BaZnP2O7 (P-1), Er on Zn's site, in the growth that favours it most | ML-r2SCAN with HSE06 band edges (remark: further charges may be stable) | formation energy with Fermi level in mid gap: 0.5 eV
P63/mmc MoS2(0001) on I4/mcm AgAuF4(101) | ML-r2SCAN+rVV10 (remark: this method failed a lab check) | work of separation: 0.3 J/m²
amorphous Fe52Nb25Sc17Co6 oxide | ML-r2SCAN+rVV10 (remark: a learned potential made the glass) | density: 4.8 g/cm³
LaGa$_2$ (P4$_2$/mmc) | ML-r2SCAN | bulk modulus: 70 GPa